Surrogate-model predictions:

ordered Cd<sub>0.5</sub>Zn<sub>0.5</sub>Sb<sub>2</sub> [P2<sub>1</sub>2<sub>1</sub>2<sub>1</sub>, no. 19] / ML-r²SCAN+rVV10 / elastic shear modulus 20.5 GPa
CaMgCo<sub>2</sub>Sn<sub>2</sub>Ru [Cmcm, no. 63] / ML-PBEsol + spin-orbit coupling / resistivity ρ at 300 K 56 μΩ cm
Sc<sub>2</sub>Mg<sub>3</sub>Zn<sub>2</sub> [Cmmm, no. 65] / ML-r2SCAN / plasma frequency ω<sub>p</sub> 4.06 eV
Zr<sub>4</sub>Nb<sub>2</sub>O<sub>13</sub> [R3m, no. 160], O vacancy, in the growth that favours it most / ML-r²SCAN with HSE06 band edges (remark: further charges may be stable) / formation energy for E<sub>F</sub> in the middle of the band gap -0.90 eV
Si<sub>2</sub>(SeO<sub>4</sub>)(TeO<sub>3</sub>)<sub>2</sub> [C2/c, no. 15] / ML-r2SCAN / ε<sub>inf</sub> 3.46
ZnBeWMoN<sub>4</sub>(10-13) surface [P3m1, no. 156] / ML-r2SCAN / E<sub>vac</sub> − E<sub>VBM</sub> 4.06 eV
CaGe<sub>3</sub>H<sub>3</sub>Pd<sub>3</sub>(0001) surface [P3m1, no. 156] / ML-r2SCAN / surface energy per unit area 0.58 J/m²
NbSnAs [P2/m, no. 10] / ML-r2SCAN / plasma frequency ω<sub>p</sub> 2.91 eV
CrPSe<sub>2</sub>S<sub>2</sub> [C2/m, no. 12], O on the P site, in the growth that favours it most / ML-r²SCAN+rVV10 with HSE06 band edges (remark: further charges may be stable) / formation energy for E<sub>F</sub> in the middle of the band gap 2.80 eV
Cr<sub>3</sub>CdBr<sub>8</sub> [P2<sub>1</sub>/c, no. 14] / ML-r²SCAN+U and HSE06 / ε<sub>inf</sub> 3.77
Bi<sub>4</sub>Ga<sub>2</sub>O<sub>9</sub>(010) surface [Cmcm, no. 63] / ML-r2SCAN / E<sub>vac</sub> − E<sub>VBM</sub> 5.04 eV
ordered Ga<sub>0.75</sub>Al<sub>0.25</sub>P [P-43m, no. 215], interstitial Cu, in the growth that favours it most / ML-r²SCAN with HSE06 band edges (remark: further charges may be stable) / formation energy for E<sub>F</sub> in the middle of the band gap 1.64 eV
KInTe<sub>2</sub> (100) (I4/mcm)/MgV<sub>2</sub>O<sub>6</sub> (001) (C2/m) / ML-r²SCAN+rVV10 (remark: this method failed a lab check) / interface separation energy 0.27 J/m²
Ba2Mg6ZrTe2Se8 [P63] / ML-r2SCAN / elastic shear modulus 20.2 GPa
Ba<sub>4</sub>In<sub>2</sub>O<sub>7</sub> [P2<sub>1</sub>/c, no. 14] / ML-HSE06 / estimated VBM–CBM gap 3.47 eV
Nb<sub>3</sub>Br<sub>8</sub> in bilayer form / ML-r²SCAN+rVV10 (remark: this method failed a lab check) / separation work 0.235 J/m²